Machine-learning estimates, not calculations

compound  theory  remark  W_sep [J/m2]
rhombohedral NiCl2(0001) covered by β-PbF2(111)  ML-estimated r2SCAN+rVV10  -  0.26
Fm-3m Co2MnSi(111) on Fm-3m Al(110)  ML-estimated r2SCAN+rVV10  -  4.23
chalcopyrite MgGeP2(110) covered by rhombohedral YOF(0001)  ML-estimated r2SCAN+rVV10  -  0.42
Cmcm YGe(001) on I4/mcm TlInTe2(110)  ML-estimated r2SCAN+rVV10  this method failed a lab check: work of separation  1.32
orthorhombic V2C(010) covered by trigonal Ta2C(10-10)  ML-estimated r2SCAN+rVV10  -  5.85
cubic BaSe(100) covered by cubic Cs2PtCl6(100)  ML-estimated r2SCAN+rVV10  -  0.18
cubic BaF2(111) covered by orthorhombic Pd3S(001)  ML-estimated r2SCAN+rVV10  this method failed a lab check: work of separation  0.55
Fm-3m ScB12(111) on P63/mmc Mg(0001)  ML-estimated r2SCAN+rVV10  -  4.17
mullite-type Bi2Al4O9(100) covered by hexagonal Be(10-10)  ML-estimated r2SCAN+rVV10  this method failed a lab check: work of separation  0.94
rhombohedral PdCoO2(0001) covered by CsCl-type PrCd(110)  ML-estimated r2SCAN+rVV10  -  4.42
tetragonal Ba2OTe(001) covered by tetragonal Ba4Sb2O(001)  ML-estimated r2SCAN+rVV10  -  0.66
cubic LaTe(100) covered by tetragonal MoSi2(101)  ML-estimated r2SCAN+rVV10  -  1.7
rhombohedral LiRhO2(10-14) covered by cubic CoSi(110)  ML-estimated r2SCAN+rVV10  this method failed a lab check: work of separation  2.26
tetragonal CdAs2(110) covered by tetragonal CuAl2(211)  ML-estimated r2SCAN+rVV10  this method failed a lab check: work of separation  1.18
cubic NaBr(110) covered by cubic ScPt3(100)  ML-estimated r2SCAN+rVV10  this method failed a lab check: work of separation  0.68
orthorhombic In4Se3(010) covered by tetragonal Zr2Ni(101)  ML-estimated r2SCAN+rVV10  this method failed a lab check: work of separation  1.99
P6/mmm LaZn5(0001) on C2/c Nb2O5(100)  ML-estimated r2SCAN+rVV10  this method failed a lab check: work of separation  1.46
orthorhombic Y3GaO6(110) covered by fcc Rh(111)  ML-estimated r2SCAN+rVV10  this method failed a lab check: work of separation  1.33
rock-salt GdSb(100) covered by tetragonal TiAl(101)  ML-estimated r2SCAN+rVV10  -  2.06
body-centered tetragonal In(101) covered by hexagonal Re(0001)  ML-estimated r2SCAN+rVV10  -  2.88
R-3m Sb(0001) on Pm-3m HoHg(100)  ML-estimated r2SCAN+rVV10  -  1.89
TaN(10-11) (P-62m) covered by hexagonal NiSb(10-10)  ML-estimated r2SCAN+rVV10  -  1.57
orthorhombic Pd7Se4(100) covered by cubic RhSi(100)  ML-estimated r2SCAN+rVV10  -  2.59
rhombohedral Bi(01-12) covered by monoclinic MoO2(10-1)  ML-estimated r2SCAN+rVV10  -  0.48